ML-r²SCAN+rVV10 with HSE06 band edges predicts that Be(0001)/Y₂O₃(110) has an n-type barrier height of 2.15 eV.
ML-r²SCAN with HSE06 band edges gives a H interstitial (Hᵢ) in AgCuHgSiS₄ [I4̄] (optimal growth conditions for forming the defect) (remark: further charges may be stable) a defect formation energy with EF halfway between the VBM and CBM of 1.16 eV.
ML-r²SCAN+rVV10 predicts that Fm3̄m Pt(111)/Pbam PbZrO₃(011) (remark: this method failed a lab check) has a work of separation per unit area of 1.37 J m-2.
ML-r2SCAN predicts that Ba₂RhPd₃Bi₄ [P4̄m2] has an unscreened plasma frequency of 3.80 eV.